These calculated values have been blurred a little, so none is exact

approximate HSE06 hybrid DFT run on alpha-quartz SiO2 in P3221, Ga on Si's site next to Ge on Si's site finished: binding energy (positive if they attract) (Ga_Si(+1) + Ge_Si(0) → Ga_Si–Ge_Si(+1)) = -0.24 eV
approximate HSE06 hybrid DFT run on 4H-SiC, pair made of a fluorine-for-carbon substitution and the nitrogen interstitial (remark: F_C–N_i(+2) can rearrange into a lower defect; F_C–N_i can rearrange into a lower defect; N_i can rearrange into a lower defect) finished: binding energy (positive if they attract) (F_C(+2) + N_i(0) → F_C–N_i(+2)) = 3.4 eV
approximate HSE06 hybrid DFT run on zinc-blende GaAs in F-43m, Be on Ga's site next to Cu on Ga's site finished: binding energy (positive if they attract) (Be_Ga(-1) + Cu_Ga(0) + h⁺ → Be_Ga–Cu_Ga(0)) = 0.03 eV
approximate HSE06 hybrid DFT run on wurtzite GaN, pair made of a cadmium-for-gallium substitution and the gallium vacancy (remark: Cd_Ga–v_Ga(+1) can rearrange into a lower defect; the host may rearrange around Cd_Ga–v_Ga(+1); Cd_Ga–v_Ga can rearrange into a lower defect) finished: binding energy (positive if they attract) (Cd_Ga(0) + v_Ga(+1) → Cd_Ga–v_Ga(+1)) = 1.38 eV
approximate HSE06 hybrid DFT run on monoclinic HfO2 in P21/c, pair made of an yttrium-for-hafnium substitution and the fluorine interstitial (remark: Y_Hf–F_i can rearrange into a lower defect; F_i can rearrange into a lower defect) finished: binding energy (positive if they attract) (Y_Hf(-1) + F_i(-1) → Y_Hf–F_i(-2)) = 0.17 eV